Estimated by a model fitted to DFT

Formula; Symmetry; Case; Theory; Remark; Result
silicon-I; -; substitutional rhenium atom neighboring a substitutional zinc atom (Re_Si–Zn_Si); surrogate HSE06; -; pairing energy (positive = bound) for (Re_Si–Zn_Si)⁰ formed from Re_Si⁺ + Zn_Si⁻ 2.19 eV
zincblende gallium(III) arsenide; -; substitutional aluminum on the gallium site neighboring substitutional sulfur on the arsenic site (Al_Ga–S_As); surrogate HSE06; -; pairing energy (positive = bound) for (Al_Ga–S_As)⁺ formed from Al_Ga⁰ + S_As⁺ 0.07 eV
baddeleyite-type hafnia; -; substitutional beryllium on the hafnium site neighboring substitutional nitrogen on the oxygen site (Be_Hf–N_O); estimated HSE06; -; pairing energy (positive = bound) for (Be_Hf–N_O)²⁺ formed from Be_Hf⁰ + N_O²⁺ 4.38 eV
alpha-quartz SiO2; P3221; Ca on Si's site next to S on O's site; surrogate HSE06; -; pairing energy (positive = bound) for neutral pair from neutral constituents 3.74 eV
α-aluminum oxide; -; substitutional sulfur on the oxygen site neighboring interstitial lithium (S_O–Liᵢ); ML-estimated HSE06; -; pairing energy (positive = bound) for E_F at the CBM 0.6 eV
A-type lanthana; -; substitutional gallium on the lanthanum site neighboring substitutional silicon on the oxygen site (Ga_La–Si_O); ML-HSE06; shallow levels aren't counted; (6+/4+) charge transition level above the VBM 2.08 eV
2H-MoS2; P63/mmc; Fe on Mo's site next to Ti on Mo's site; ML-predicted HSE06; -; pairing energy (positive = bound) for neutral pair from neutral constituents -0.02 eV
bixbyite indium(III) oxide; -; substitutional carbon on the indium site neighboring interstitial hydrogen (C_In–Hᵢ); ML-estimated HSE06; shallow levels aren't counted; (2+/+) charge transition level above the VBM 2.5 eV
hexagonal boron nitride; -; substitutional strontium on the boron site neighboring substitutional yttrium on the boron site (Sr_B–Y_B); ML-HSE06; shallow levels aren't counted; (+/0) charge transition level above the VBM 1.88 eV
rocksalt magnesia; -; substitutional iron on the magnesium site neighboring substitutional sodium on the magnesium site (Fe_Mg–Na_Mg); surrogate HSE06; -; pairing energy (positive = bound) for neutral pair from neutral constituents 3.67 eV
wurtzite aluminum nitride; -; substitutional magnesium on the aluminum site neighboring substitutional scandium on the aluminum site (Mg_Al–Sc_Al); surrogate HSE06; -; pairing energy (positive = bound) for (Mg_Al–Sc_Al)⁻ formed from Mg_Al⁻ + Sc_Al⁰ 0 eV
zirconium dioxide (ZrO₂); P4₂/nmc; interstitial vanadium diffusion, tetragonal, q=+2; ML-predicted r²SCAN; -; migration barrier 2.15 eV
zincblende aluminum arsenide; F-43m; substitutional sodium on the aluminum site neighboring substitutional oxygen on the arsenic site (Na_Al–O_As); surrogate HSE06; -; pairing energy (positive = bound) for E_F at midgap 2.22 eV
wurtzite gallium(III) nitride; -; substitutional manganese on the gallium site neighboring substitutional niobium on the gallium site (Mn_Ga–Nb_Ga); surrogate HSE06; shallow levels aren't counted; (+/0) charge transition level above the VBM 2.45 eV
SiC; F-43m; O migration by the interstitial mechanism, 3C, charge -2; ML-r²SCAN; -; migration barrier 2.99 eV
ordered Hf₀.₅Zr₀.₅O₂; Pc; substitutional scandium on the zirconium site neighboring a zirconium vacancy (Sc_Zr–V_Zr), long-range-ordered alloy; ML-estimated HSE06; -; pairing energy (positive = bound) for (Sc_Zr–V_Zr)⁰ formed from Sc_Zr⁰ + V_Zr⁰ 0.74 eV